Machine-learning estimates, not calculations

Task: estimate the ML-estimated DFT-HSE06 result for a Re–F defect pair (Re_Hf–F_i) in baddeleyite-type hafnium(IV) oxide.
Answer: binding energy (positive if they attract) (Re_Hf(+1) + F_i(-1) → Re_Hf–F_i(0)) 0.32 eV